{"compound": "junction between GaSb₀.₃₁₂₅As₀.₆₈₇₅ and Zn₀.₃₁₂₅Cd₀.₆₂₅Mg₀.₀₆₂₅S, strained to In₀.₁₈₇₅Ga₀.₈₁₂₅As (110)", "method": "ML-HSE06+SOC", "remark": "this method failed a lab check", "ΔEc (Zn₀.₃₁₂₅Cd₀.₆₂₅Mg₀.₀₆₂₅S relative to GaAs₀.₆₈₇₅Sb₀.₃₁₂₅) [eV]": -0.33}
{"compound": "junction between β-Al₁.₂₅In₀.₅Ga₀.₂₅O₃ and β-Ga₁.₇₅In₀.₂₅O₃, strained to β-AlIn₀.₅Ga₀.₅O₃ (010)", "method": "an ML model of a dielectric-dependent hybrid+SOC", "remark": "this method failed a lab check", "ΔEc (β-In₀.₂₅Ga₁.₇₅O₃ relative to β-Al₁.₂₅In₀.₅Ga₀.₂₅O₃) [eV]": -0.63}
{"compound": "tetragonal CoRhO₄", "space_group": "I4₁md, No. 109", "method": "ML-HSE06", "estimated VBM–CBM gap [eV]": 0.00}
{"compound": "Cd4TeSeS2", "space_group": "I-42m", "system": "Br on Te's site", "method": "ML-HSE06", "remark": "further charges may be stable", "E(+1/0) - E_VBM [eV]": 1.60}
{"compound": "AgZn2GaSe4", "space_group": "R3m", "method": "ML-r²SCAN", "modulus of rigidity [GPa]": 19.0}
{"compound": "orthorhombic YTa₃O₉", "space_group": "Pnna, No. 52", "system": "(112)-oriented surface", "method": "ML-r²SCAN", "γ_surf [J/m2]": 1.18}
{"compound": "tetragonal ZnMoBe", "space_group": "P4/mbm, No. 127", "system": "(001)-oriented surface", "method": "ML-r²SCAN", "γ_surf [J/m2]": 1.66}
{"compound": "TiSi/4H-SiC (0001̄) stack", "method": "ML-r²SCAN", "specific interfacial energy [J/m2]": 1.98}